| Crystal | Symmetry | System | Method | Remark | Result |
|---|---|---|---|---|---|
| GaAs1−xSbx (x = 0.8125)/Zn0.3125Cd0.6875Se0.9375Te0.0625 heterojunction, strained to InAs (110) | - | - | ML-HSE06+SOC | this method failed a lab check | VBM of GaAs0.1875Sb0.8125 relative to Zn0.3125Cd0.6875Se0.9375Te0.0625 1.31 eV |
| WZr2 | P6_3/mmc, no. 194 | - | ML-r2SCAN+rVV10 | - | formation enthalpy 0.08 eV atom⁻¹ |
| amorphous Al84Ta12Zr4 oxide | - | - | ML-r2SCAN with HSE06's shift | a learned potential made the glass; this method failed a lab check | predicted optical gap E_opt from Tauc extrapolation 5.21 eV |
| MnCuPd2Au2(11-2) surface | P2/m, no. 10 | - | ML-DFT (PBEsol) | - | E_vac − E_F 4.98 eV |
| KTlO(100) surface | C2/m, no. 12 | - | ML-DFT (r2SCAN) | - | ionization potential (IP) 3.90 eV |
| AcBO3 | P2_1/m, no. 11 | - | ML-HSEsol | - | low-frequency dielectric constant 14.0 |
| CsSbSe2 | Pbca, no. 61 | vacancy on the Se sublattice | ML-DD-RSH-CAM | further charges may be stable | E(1+/0) - E_VBM 1.07 eV |
| Ga2AsSb(001)/Ta2AlC interface | - | - | ML-r2SCAN with HSE06 band edges | this method failed a lab check | electron Schottky barrier -0.04 eV |
| Na3LaSc2S6 | P-1, no. 2 | - | ML-r2SCAN+rVV10 | - | shear modulus of elasticity 33.0 GPa |
| ZrCoBi(110)/SrMg2As2(0001) heterointerface | - | - | ML-r2SCAN+rVV10 with HSE06 band edges | - | VBM of ZrCoBi relative to SrMg2As2 0.62 eV |
| AgZnInS3 | Cm | Hf on Ag's site | ML-r2SCAN+rVV10 with HSE06 band edges | further charges may be stable | E(1+/0) - E_VBM 1.46 eV |
| Ca3InAs3(101) surface | Pnma, no. 62 | from the bulk band edges | ML-hybrid DFT (HSE06) | - | ionization potential (IP) 3.23 eV |
| Mg2Sc8AlCo6Rh2(100) surface | P2_1, no. 4 | - | ML-DFT (r2SCAN) | - | surface formation energy 1.50 J m-2 |
| amorphous Ca46Ge42Sc12 oxide | - | - | ML-r2SCAN+rVV10 | a learned potential made the glass | energy of formation ΔE_f -2.67 eV atom⁻¹ |
| Ag2Au3 | P-3m1, no. 164 | - | ML-r2SCAN+rVV10 | - | formation enthalpy -0.03 eV atom⁻¹ |
| Na5NbO5 | C2/m, no. 12 | - | ML-DFT (r2SCAN) | - | CBM effective mass 0.67 m_0 |
| BiRh3S6 | P-31c | - | ML-hybrid DFT (HSE06) | - | predicted E_gap 1.02 eV |
| In2O3 | Ia-3, no. 206 | Nd atom occupying an In lattice site | ML-r2SCAN with HSE06 band edges | further charges may be stable; 4f levels left out | E(1+/0) - E_VBM 0.46 eV |
| GaAs(110)/LaCuOSe(100) heterointerface, lattice match 2 | - | - | ML-r2SCAN+rVV10 with HSE06 band edges | - | VBM of GaAs relative to LaCuOSe 0.18 eV |
| La4TaN5 | I4 | - | ML-DFT (r2SCAN) | - | Drude plasma energy ħΩ_p 3.49 eV |
| Y3Co2Sn7 | Cmmm | - | ML-DFT (r2SCAN) | - | shear modulus of elasticity 33.9 GPa |
| NaCl(001) covered by Pt(001) | - | - | ML-r2SCAN+rVV10 | this method failed a lab check | ideal work of separation 0.58 J m-2 |
| BaSi7P10 | P1, no. 1 | H interstitial | ML-hybrid DFT (HSE06) | further charges may be stable | E(0/1−) - E_VBM 1.42 eV |
| two-layer PdCl2 slab | - | - | ML-r2SCAN+rVV10 | this method failed a lab check | W_sep 0.258 J m-2 |